Estimates only: a machine-learned model predicted what each named method would give, and no value below is a calculation or measurement. Some random noise has been added.

At the ML-predicted DFT-r2SCAN level, the work of adhesion (energy per area to part the interface into relaxed surfaces, leaving the impurity where the energy is lower) for the Ag (001)/IrO₂ (100) (rutile type) stack with an amount of oxygen equivalent to 0.60 ML between the layers (remark: not checked against measurements) is 1.6 J m-2.
The ML-predicted DFT-HSE06 value of the binding energy (positive if they attract) (between neutral defects) for Cuᵢ-V_O in HZO (HfZrO₄) (Pc, #7, ordered alloy structure) is 1.7 eV.
The ML-predicted DFT-HSE06 prediction for the association energy (neutral pair from neutral constituents, positive if bound) of a vacancy of Se next to interstitial W in zinc-blende ZnSe (F-43m) is 1.98 eV.
With exchange and correlation described by ML-predicted DFT-HSE06, the binding energy for neutral pair from neutral constituents (energy cost of separating the pair) for the Sc_{Al}–S_{i} center in theta-Al2O3 is 1.3 eV.
The relaxed work of adhesion that ML-predicted DFT-r2SCAN assigns to the Mo (110)/Mo-ended SrMoO₃ (001) (cubic perovskite type) interface with fluorine at a dose of 1.4e15 cm^-2 (remark: not checked against measurements) is about 1.1 J m-2.
